Values estimated by a neural network for real and hypothetical materials (not first-principles results)

1. Cr (110) on SiC (11−20) (4H type): ML-r2SCAN+rVV10 (remark: this method failed a lab check) separation work 3.66 J/m2
2. Al3Sc(111) on Mo-ended Mo3Si(001) (A15 structure): ML-r2SCAN+rVV10 (remark: this method failed a lab check) separation work 3.21 J/m2
3. La (111) on lithium metasilicate-structured Li2SiO3 (100): ML-r2SCAN+rVV10 (remark: this method failed a lab check) separation work 0.72 J/m2
4. Bi (0001) on rock salt-structured KBr (110): ML-r2SCAN+rVV10 (remark: this method failed a lab check) separation work 0.20 J/m2
5. Li (110) on BaO-terminated cubic perovskite-structured BaZrO3 (001): ML-r2SCAN+rVV10 (remark: this method failed a lab check) separation work 0.76 J/m2
6. CoAl (110) on tugarinovite-structured MoO2 (−101): ML-r2SCAN+rVV10 (remark: this method failed a lab check) separation work 1.92 J/m2
7. Pb(111) on Nb2C(0001) (anti-CdI2 structure): ML-r2SCAN+rVV10 (remark: this method failed a lab check) separation work 2.68 J/m2
8. Rh (001) on β-NaFeO2-structured LiGaO2 (010): ML-r2SCAN+rVV10 (remark: this method failed a lab check) separation work 1.79 J/m2